Surrogate-model predictions

Within ML-predicted r2SCAN+rVV10, I4/mmm Y2BiO2(001) on P21/c La2Si2O7(011) (remark: this method failed a lab check: work of separation) is found to have a work of separation of 1.39 J/m².